Q: What does ML-DFT (r2SCAN) give for H13C15N3O3 (P-1)?
A: The bulk modulus B_0 is 12.1 GPa.